# Learned estimates of DFT results for possibly hypothetical materials (not simulated directly)

Calculations on a Va_Al (q = 0) center in Al₉Ba₂Rh₃ (Cmcm, no. 63) (aluminum chemical potential at its upper limit) with ML-r2SCAN yield a net magnetic moment change Δμ of 0.00 μ_B.

With ML-r2SCAN, we obtain for a Va_P (q = 0) center in PTi₂ (P4₂/mnm, no. 136) (phosphorus chemical potential at its upper limit) a net magnetic moment change Δμ of 0.00 μ_B.

With ML-r2SCAN, we obtain for a neutral Hf vacancy in Sc5Hf3H8 (R-3m) (Hf-rich) a net magnetic moment change Δμ of 0.00 μ_B.

With ML-r2SCAN+U, we obtain for a Va_O (q = 0) center in Ba₂Fe₃O₈Y (P4/mmm, no. 123) (oxygen chemical potential at its upper limit) a net magnetic moment change Δμ of 0.00 μ_B.

With ML-r2SCAN, we obtain for a Va_H (q = 0) center in AuHO₂ (P1̄, no. 2) (hydrogen chemical potential at its upper limit) a net magnetic moment change Δμ of 1.04 μ_B.

With ML-r2SCAN+rVV10, we obtain for a Va_O (q = 0) center in OSeZn₂ (Cm, no. 8) (oxygen chemical potential at its upper limit) a net magnetic moment change Δμ of 0.00 μ_B.

Calculations on a Va_N (q = 0) center in CdGaGeInN₄ (Pc, no. 7) (nitrogen chemical potential at its upper limit) with ML-r2SCAN yield a net magnetic moment change Δμ of 0.16 μ_B.

Calculations on a Va_Pt (q = 0) center in Al₁₈Cu₄Ge₆Pd₃Pt₃Sr₅ (P4̄3m, no. 215) (platinum chemical potential at its upper limit) with ML-r2SCAN yield a net magnetic moment change Δμ of 0.01 μ_B.

Calculations on a Va_Sn (q = 0) center in Ag₂SnTe₃ (I4/m, no. 87) (tin chemical potential at its upper limit) with ML-r2SCAN+rVV10 yield a net magnetic moment change Δμ of 0.00 μ_B.

With ML-r2SCAN, we obtain for a neutral B vacancy in Nb4BIr2 (Cmcm) (B-rich) a net magnetic moment change Δμ of 0.00 μ_B.

Calculations on a Va_K (q = 0) center in dipotassium ditelluride (P6̄m2, no. 187) (potassium chemical potential at its upper limit) with ML-r2SCAN yield a net magnetic moment change Δμ of 0.29 μ_B.

Calculations on a Va_V (q = 0) center in GdO₉V₃ (P2₁/c, no. 14) (vanadium chemical potential at its upper limit) with ML-r2SCAN yield a net magnetic moment change Δμ of 0.88 μ_B.

With ML-r2SCAN, we obtain for a Va_U (q = 0) center in BiO₇UZr₂ (C2, no. 5) (uranium chemical potential at its upper limit) a net magnetic moment change Δμ of -4.58 μ_B.

Calculations on a Va_Rh (q = 0) center in rhodium germanide (Pnma, no. 62) (rhodium chemical potential at its upper limit) with ML-r2SCAN yield a net magnetic moment change Δμ of 0.00 μ_B.

With ML-r2SCAN, we obtain for a Va_Ni (q = 0) center in Cu₂NiO₃ (Pmmn, no. 59) (nickel chemical potential at its upper limit) a net magnetic moment change Δμ of 0.44 μ_B.

Calculations on a neutral Pu vacancy in CoPuS3 (Pnma) (Pu-rich) with ML-r2SCAN yield a net magnetic moment change Δμ of -5.78 μ_B.

With ML-r2SCAN, we obtain for a Va_Ti (q = 0) center in NScSeTi₂Y₅ (C2/m, no. 12) (titanium chemical potential at its upper limit) a net magnetic moment change Δμ of 1.54 μ_B.

With ML-r2SCAN, we obtain for a Va_S (q = 0) center in mercuric sulfate (Cmcm, no. 63) (sulfur chemical potential at its upper limit) a net magnetic moment change Δμ of 0.05 μ_B.

Calculations on a Va_U (q = 0) center in Al₈Rh₄U (I4/mmm, no. 139) (uranium chemical potential at its upper limit) with ML-r2SCAN yield a net magnetic moment change Δμ of 3.01 μ_B.

With ML-r2SCAN, we obtain for a neutral O vacancy in Cs3KHf2O6 (P21/m) (O-rich) a net magnetic moment change Δμ of 0.00 μ_B.

With ML-r2SCAN, we obtain for a neutral Ca vacancy in CaMgSiO4 (Pnma) (Ca-rich) a net magnetic moment change Δμ of 1.98 μ_B.

With ML-r2SCAN, we obtain for a Va_Sn (q = 0) center in barium stannate (Pnma, no. 62) (tin chemical potential at its upper limit) a net magnetic moment change Δμ of -0.01 μ_B.

With ML-r2SCAN, we obtain for a neutral S vacancy in TaS (P-6m2) (S-rich) a net magnetic moment change Δμ of 0.00 μ_B.

Calculations on a neutral P vacancy in ZrSiP2 (Pm) (P-rich) with ML-r2SCAN yield a net magnetic moment change Δμ of 0.05 μ_B.

Calculations on a Va_P (q = 0) center in FHgPSr (P4/nmm, no. 129) (phosphorus chemical potential at its upper limit) with ML-r2SCAN yield a net magnetic moment change Δμ of 0.91 μ_B.

Calculations on a Va_Zr (q = 0) center in Fe₄Si₇Zr₄ (I4/mmm, no. 139) (zirconium chemical potential at its upper limit) with ML-r2SCAN yield a net magnetic moment change Δμ of 0.01 μ_B.

With ML-r2SCAN+rVV10, we obtain for a Va_Ti (q = 0) center in titanium diselenide (P3̄m1, no. 164) (titanium chemical potential at its upper limit) a net magnetic moment change Δμ of 0.00 μ_B.

Calculations on a Va_Ba (q = 0) center in BaIrS₃ (C2/c, no. 15) (barium chemical potential at its upper limit) with ML-r2SCAN yield a net magnetic moment change Δμ of 0.02 μ_B.

With ML-r2SCAN, we obtain for a Va_Ga (q = 0) center in AgGa₂ (P4/mmm, no. 123) (gallium chemical potential at its upper limit) a net magnetic moment change Δμ of 0.00 μ_B.

Calculations on a Va_Mn (q = 0) center in InMn₂Y (Fm3̄m, no. 225) (manganese chemical potential at its upper limit) with ML-r2SCAN yield a net magnetic moment change Δμ of 1.73 μ_B.

Calculations on a neutral Zn vacancy in Fe3ZnN (Pm-3m) (Zn-rich) with ML-r2SCAN yield a net magnetic moment change Δμ of 1.05 μ_B.

Calculations on a neutral Pt vacancy in NiBMoPtRh2 (R-3m) (Pt-rich) with ML-r2SCAN yield a net magnetic moment change Δμ of 0.00 μ_B.